Learned estimates of DFT results for real and hypothetical materials (not calculations).

We ran ML-DFT (r2SCAN) on Sc2Tl2GePtO8 [No. 2] and found that its hole effective mass is 2.36 m₀.

We ran ML-DFT (r2SCAN) on D03 TaW3 and found that its resistivity ρ at 300 K is 4.38 μΩ·cm.